Surrogate-model predictions

Within ML-predicted HSE06, the H interstitial and one Mg atom in place of a host Sn atom on neighbouring sites in rutile SnO2 [P42/mnm] (remark: shallow levels aren't counted) is found to have a transition level below conduction band (+1/0) of 2.19 eV.
C at an O site next to substitutional K on the Mg sublattice in rock-salt MgO was studied in ML-predicted HSE06, where its association energy for C_O(+1) + K_Mg(-1) → C_O–K_Mg(0) equals 1.65 eV.
Vacancy-mediated O diffusion in C [Fd-3m] (diamond-cubic, on C's site, paired with a vacancy of C, charge +2) was studied in ML-predicted r2SCAN, where its migration barrier equals 6.75 eV.
Mn at an interstitial site and the Ni_i defect side by side in wurtzite GaN [P63mc] was studied in ML-estimated HSE06, where its fixed-charge binding energy for Mn_i(+1) + Ni_i(0) → Mn_i–Ni_i(+1) equals 0.59 eV.
Within surrogate HSE06, the Na_Sc substitutional defect adjacent to the Ca-on-Sc substitution in C-type Sc2O3 is found to have a fixed-charge binding energy (q = -1) of 0.53 eV.
The N_O substitutional defect paired with Zr substituting for Be at nearest-neighbour distance in wurtzite BeO [P63mc] was studied in ML-HSE06, where its binding energy (positive if they attract) (N_O(-1) + Zr_Be(-1) → N_O–Zr_Be(-2)) equals -0.08 eV.
Within estimated HSE06, interstitial As diffusion in La2O3 [P-3m1] (hexagonal, charge +1) is found to have a migration barrier of 0.97 eV.
Within ML-estimated HSE06, the 1NN complex of F at an interstitial site with one Li atom in place of a host Ge atom in rutile GeO2 (remark: shallow levels aren't counted) is found to have a depth of the -2/-3 level below the CBM of 1.45 eV.